Estimates, from a fitted model

For each compound: ML-estimated formation enthalpy [eV/atom]; ML-estimated highest Γ-point phonon frequency [cm-1]; ML-estimated shear modulus G [GPa]; ML-estimated linear coefficient of thermal expansion [10⁻⁶ K⁻¹]
Ce₃GeTe₃Cl₇: -2.00 297 16.6 18.2
TlSnBr₃: -0.89 142 7.9 29.7
Cl₁₅GaGe₃: -1.13 482 5.2 26.8
Ti₀.₉₁Si₀.₀₉O₂ (P4₂/mnm, tetragonal): -3.25 875 108 8.3
Sn₂Ni: -0.24 179 36.6 16.0
Cs₃Dy₂H₉: -0.46 1352 12.0 20.9
LaP6 (Pm-3m): -0.54 496 26.8 9.8
Na3Zn2F7: -2.83 516 25.4 19.6
Na₁₂ErAlGe₃O₁₅: -2.24 840 29.6 17.6
Ge₄N₉: 0.04 1051 221 5.4
KErCl₄: -2.51 271 8.5 26.2
MgCu3: -0.09 285 38.5 18.5
Li₀.₉₂Mn₀.₀₈Si: -0.20 496 39.3 17.5
Co₂CO₄F₂: -1.59 1606 40.9 13.2
Mg₂Ir: -0.36 324 49.1 13.5
Co9.62Mo3.38 (R-3m): -0.05 289 112 9.3